Surrogate-model predictions

[ML-estimated HSE06] monoclinic HfO2, zirconium at a hafnium site next to a Be_i interstitial: fixed-charge binding energy (q = -1) = 0.24 eV
[estimated HSE06] 4H-SiC, vanadium-for-silicon substitution paired with lithium at an interstitial site: complex binding energy for vanadium_Si^{0} + Li_i^{+} -> (vanadium_Si-Li_i)^{+} (positive if bound) = 0.53 eV